Surrogate-model predictions

At the ML-estimated HSE06 hybrid DFT level, a fluorine interstitial neighboring a sodium interstitial in cuprite Cu$_{2}$O shows an E$_{bind}$ for $\mathrm{F_{i}}$′ + $\mathrm{Na_{i}}^{•}$ -> ($\mathrm{F_{i}}$–$\mathrm{Na_{i}}$)$^{×}$ (isolated defects minus complex) of 0.81 eV.
At the estimated r2SCAN meta-GGA level, Cl migration by the vacancy mechanism in CaF2 (Fm-3m) (fluorite-type, on F's site, paired with a vacancy of F, charge +1) shows a migration barrier of 1.76 eV.
At the ML-HSE06 hybrid DFT level, Mn on Al's site next to Si on Al's site in wurtzite AlN (P63mc) shows an E$_{bind}$ for $\mathrm{Mn_{Al}}$′ + $\mathrm{Si_{Al}}^{•}$ -> ($\mathrm{Mn_{Al}}$–$\mathrm{Si_{Al}}$)$^{×}$ (isolated defects minus complex) of 0.67 eV.
According to ML-HSE06 hybrid DFT, B on In's site next to interstitial Mn in zinc-blende InP (F-43m) has an E$_{bind}$ for $\mathrm{B_{In}}^{×}$ + $\mathrm{Mn_{i}}^{••}$ -> ($\mathrm{B_{In}}$–$\mathrm{Mn_{i}}$)$^{••}$ (isolated defects minus complex) of 0.39 eV.
According to ML-HSE06 hybrid DFT, a gallium dopant on a boron site neighboring nitrogen on the boron site in hexagonal BN (remark: shallow levels aren't counted) has a trap level E$_{t}$ − E$_{v}$ (+1/0) of 2.01 eV.
According to estimated HSE06 hybrid DFT, Si on Ga's site next to Ti on Ga's site in wurtzite GaN (P63mc) (remark: shallow levels aren't counted) has a trap level E$_{t}$ − E$_{v}$ (+2/+1) of 2.35 eV.
At the ML-estimated HSE06 hybrid DFT level, Al on Sc's site next to Ni on Sc's site in cubic Sc2O3 (Ia-3) shows an E$_{bind}$ for $\mathrm{Al_{Sc}}^{×}$ + $\mathrm{Ni_{Sc}}$′ -> ($\mathrm{Al_{Sc}}$–$\mathrm{Ni_{Sc}}$)′ (isolated defects minus complex) of 0.23 eV.
According to estimated HSE06 hybrid DFT, a niobium dopant on an indium site neighboring a hydrogen interstitial in bixbyite In$_{2}$O$_{3}$ (#206) has an E$_{bind}$ for Fermi energy at mid-gap (isolated defects minus complex) of -0.55 eV.